A machine-learned model estimated all of the following values to approximate the stated functional; they are not calculations or measurements. Some random noise has been added.

Here the segregation energy per atom (most stable interface position minus a position inside the semiconductor) for interstitial Mo at the buried interface of Mo3Ge (A15)-covered Si(001) (remark: an idealized interface) is given by ML-predicted r2SCAN as -2.78 eV.
The ML-predicted HSE06 binding energy (positive if they attract) (between neutral defects) for an Al_Si-Zn_Si pair in diamond cubic silicon is about 0.4 eV.
Here the segregation energy (best interface site versus semiconductor bulk, negative values favour pile-up) for one Se atom in place of a host Si atom at the plane of contact between Tm0.7Al0.3O0.91N0.39 and SiGe3(001) (remark: an idealized interface; a learned potential made the glass) is given by ML-predicted r2SCAN as -2.8 eV.
We consider the Sc0.8Y0.2O1.5/Si(001) heterointerface hosting Cr at an interstitial site (remark: an idealized interface; a learned potential made the glass), for which the ML-predicted r2SCAN segregation energy (dopant energy at the best interface site minus that inside the semiconductor) is -0.17 eV.
Turning to N on Ge's site next to Ti on Ge's site in diamond-cubic Ge (Fd-3m), the ML-predicted HSE06 binding energy E_b (neutral defects, isolated defects minus complex) amounts to about 2.1 eV.
The ML-predicted HSE06 number for the binding energy for neutral pair from neutral constituents (energy released on pairing) of a Bi_P-N_i pair in gallium phosphide (GaP) is about 0.6 eV.
Within the ML-predicted r2SCAN+rVV10 approximation, the interfacial work of separation for a layer of In(101) on a substrate of α-cristobalite-structured SiO2(101) with 9.8e14 atoms/cm² of S sandwiched between them (remark: this method failed a lab check: a work of adhesion's change between two substrates) takes the value 0.18 J/m^2.
This section concerns Pt(111) deposited over P impurities at 6.6e14 cm⁻² on Al2SiO5(101) (remark: this method failed a lab check: a work of adhesion's change between two substrates), whose relaxed separation work in ML-predicted r2SCAN+rVV10 is 0.8 J/m^2.
The ML-predicted HSE06 prediction for the pair binding energy (positive means attraction) for neutral pair from neutral constituents of the chlorine-gold pair (Cl<sub>i</sub>–Au<sub>i</sub>) in zircon-type hafnium(IV) silicate is 1.94 eV.
The predicted pairing energy (positive means attraction) for neutral pair from neutral constituents for a F dopant on an O site paired with a Zn dopant on a Si site in alpha-quartz silicon(IV) oxide (P3_221), using ML-predicted HSE06, is 7.2 eV.
Entry for the Mo(110)/BaO-terminated BaTiO3(001) interface with 0.56 ML of Mg (remark: this method failed a lab check: a work of adhesion's change between two substrates): ML-predicted r2SCAN+rVV10 separation energy per unit area (after relaxation, impurity kept on the side that minimizes the energy) = about 1.1 J/m^2.
Evaluating the minimum segregation energy (interface minus semiconductor interior, at the most favourable site) for a single Na interstitial at the junction of EuSi2 and Ge(110) (remark: an idealized interface) with ML-predicted r2SCAN gives -1.8 eV.
With ML-predicted r2SCAN+rVV10, the separation energy per unit area (after relaxation, impurity kept on the side that minimizes the energy) for a film of W(110) on LaAlO3(11-20) with an amount of Cl equivalent to 1/2 ML at the interface (remark: this method failed a lab check: a work of adhesion's change between two substrates) is 0.4 J/m^2.
Result for Rh(001) on SnO2(110) with a sheet density of 1.2e15 Cl atoms per cm² between them (remark: this method failed a lab check: a work of adhesion's change between two substrates), ML-predicted r2SCAN+rVV10 level, relaxed work of separation (impurity left on the energetically preferred surface): 0.3 J/m^2.
